Approximate values: calculated results with some random noise added.

Entry for the yttrium-aluminum pair (Y_Hf–Al_Hf) in polar orthorhombic HfO2 (Pca2_1): approximate HSE06 transition level below conduction band (0/-2) = 3.96 eV.
For F on O's site next to F on O's site in α-quartz GeO2 (P3121), the transition level below conduction band (0/-2) expected from approximate HSE06 is about -0.17 eV.
For a system consisting of the hafnium-hafnium pair (Hf_Al–Hf_Al) in alpha-Al2O3, the approximate HSE06 transition level below conduction band (-1/-2) is 0.53 eV.
Approximate HSE06 puts the transition level below conduction band (0/-1) for a magnesium dopant on a tin site (Mg_Sn) in rutile SnO2 at 1.63 eV.
For reference, the approximate HSE06 transition level below conduction band (+2/+1) for Fe on Ga's site next to interstitial H in beta-Ga2O3 (C2/m) is 3.6 eV.
